Surrogate-model predictions

| crystal | method | remark | W_sep [J/m²] |
|---|---|---|---|
| tantalum hemicarbide (0001)/Sr2PdO3 (001) | ML-predicted r²SCAN+rVV10 | this method failed a lab check: work of separation | 1.9 |
| zinc thioaluminate (110)/bismuth oxybromide (001) | ML-predicted r²SCAN+rVV10 | - | 0.22 |
| SrN2O6 (100)/copper tantalum selenide (100) | ML-predicted r²SCAN+rVV10 | - | 0.39 |
| hafnium (0001)/titanium aluminide (110) | ML-predicted r²SCAN+rVV10 | - | 3.8 |